Neural-network predictions for materials that may not exist (not simulated directly).

ML-r2SCAN with HSE06's shift run on non-crystalline Zr0.53N0.29H0.18 (ρ = 2.117 g/cm³) (remark: a learned potential made the glass; this method failed a lab check) finished: refractive index at 633 nm = 2.46